All results below come from a machine-learned surrogate that estimates what the named method would give; none is a calculation or measurement. Some random noise has been added.

The ML-predicted HSE06 functional places the stepwise interstitial binding energy for a monovacancy with three N substituted in its first shell in diamond cubic elemental silicon (Fd-3m) after capturing an interstitial Zr atom (remark: all defects neutral) at about 3.2 eV.
We consider a single S atom replacing Si in the interfacial region of Zr$_5$Ge$_3$/Si(111) (remark: an idealized interface), for which the ML-predicted r2SCAN segregation energy (final minus initial energy as the dopant leaves the semiconductor interior for the best interface site) is about -2.1 eV.
In the case of the Be3V cluster in α-Ge, the cluster binding energy (isolated neutral vacancy and dopants minus the neutral cluster) from ML-predicted HSE06 is 1.9 eV.
The Eb for neutral defects (positive = bound) for a P-for-S substitution adjacent to an As-for-S substitution in tungstenite (tungsten(IV) sulfide) (P6_3/mmc, no. 194), according to ML-predicted HSE06, is 0.39 eV.
With the ML-predicted HSE06 functional, the association energy for neutral pair from neutral constituents (energy released on pairing) for Ti on Al's site next to vanadium on Al's site in wurtzite AlN (P63mc) works out to 0.74 eV.
Entry for a pair made of Co replacing Al and Ru replacing Al in 2H-aluminium nitride: ML-predicted HSE06 binding energy of the complex for neutral defects (> 0 is attractive) = about 1.83 eV.
